# Machine-learning estimates for real and hypothetical materials (not first-principles results)

Compound & Symmetry & Theory & Remark & Result \\
\hline
Cs1 Ge5 Rh18 Te24 & No. 189 & ML-r2SCAN+rVV10 & - & predicted band gap E$_{g}$ 0.00 eV \\
(101) Cl2 K5 Na1 O12 S4 surface & No. 128 & ML-DFT-r2SCAN & - & ionisation energy 6.06 eV \\
junction between Cd$_{0.5625}$Hg$_{0.4375}$Se and Ga$_{0.6875}$In$_{0.3125}$As, pseudomorphic on In$_{0.75}$Al$_{0.25}$As(001) & - & ML-HSE06+SOC & this method failed a lab check & conduction band offset E$_{c}$(In$_{0.3125}$Ga$_{0.6875}$As) − E$_{c}$(Hg$_{0.4375}$Cd$_{0.5625}$Se) 0.38 eV \\
Ag3 H5 Na2 S5 & No. 12 & ML-DD-r2SCANH with spin-orbit coupling & - & predicted band gap E$_{g}$ 3.29 eV \\
Bi1 Pd15 Y4 & No. 123 & ML-DFT-r2SCAN & - & predicted band gap E$_{g}$ 0.00 eV \\
junction between ZnTe and CdTe$_{0.375}$S$_{0.625}$, pseudomorphic on In$_{0.55}$Ga$_{0.45}$As(001) & - & ML-HSE06+SOC & this method failed a lab check & valence band offset E$_{v}$(ZnTe) − E$_{v}$(CdS$_{0.625}$Te$_{0.375}$) 0.52 eV \\
amorphous Ti76La24 oxide & - & ML-r2SCAN+rVV10 & a learned potential made the glass & Young's modulus E 110 GPa \\
In$_{0.9}$Ti$_{0.1}$O$_{1.55}$/GaN gate stack & - & ML-r2SCAN with hybrid band edges & a learned potential made the glass; this method failed a lab check & electron barrier height -1.34 eV \\